Surrogate-model predictions

## 3C-SiC, Cu on the Si sublattice adjacent to Li at a site normally held by C
ML-predicted HSE06 results
remark: shallow levels aren't counted
position of the 0/-1 level above the VBM: 1.59 eV

## diamond cubic Si in No. 227, vanadium at an interstitial site next to substitutional tellurium
estimated HSE06 hybrid DFT results
binding energy of the complex for neutral pair from neutral constituents (isolated defects minus complex): 0.98 eV

## 2H-WSe2, substitutional Zn on the W site as a nearest neighbour of the N-on-Se substitution
ML-estimated HSE06 results
binding energy (positive if they attract) (between neutral defects): 0.16 eV

## AlN in P63mc, mobile interstitial Ti in charge state +4, wurtzite
estimated HSE06 results
migration barrier: 2.13 eV

## monoclinic ZrO2 in P21/c, nearest-neighbour configuration of substitutional Ta on the Zr site and substitutional Ta on the Zr site
estimated HSE06 results
binding energy (positive if they attract) (Ta_Zr(+1) + Ta_Zr(+1) → Ta_Zr–Ta_Zr(+2)): -0.11 eV

## θ-Al2O3, Al_O-Cr_i complex
estimated HSE06 results
remark: shallow levels aren't counted
thermodynamic charge transition level (+1/0) from the valence band: 4.2 eV

## Ge in Fd-3m, C atom at an interstitial site carrying total charge -1, diamond-cubic
estimated r2SCAN results
migration enthalpy: 0.58 eV

## wurtzite GaN in P63mc, one Cu atom in an interstitial position directly beside Y on the Ga sublattice
surrogate HSE06 results
complex binding energy with E_F at the valence band's top: 0.23 eV

## β-Ga2O3, As_Ga-C_O pair
ML-predicted HSE06 results
pair binding energy for a Fermi level at the conduction band's bottom: 1.14 eV

## hexagonal La2O3, interstitial Nb atom in the +2 charge state
ML-predicted r2SCAN results
activation energy for migration: 1.8 eV

## Hf0.5Zr0.5O2 in hafnia's polar orthorhombic form, with Hf and Zr in alternate (001) planes, complex of a single O interstitial and the Sr_Zr substitutional defect at nearest-neighbour separation
ML-HSE06 results
remark: shallow levels aren't counted
energy of the 0/-2 transition above the valence band top: 1.62 eV

## C in Fd-3m, C vacancy next to one Cr atom in an interstitial position
ML-predicted HSE06 results
remark: shallow levels aren't counted
0/-1 thermodynamic level (from VBM): 3.36 eV